Surrogate-model predictions

estimated r²SCAN+rVV10 gives hexagonal WC(10-10)/rhombohedral CaSnF6(11-20) (remark: this method failed a lab check: work of separation) a work of separation of 0.62 J/m².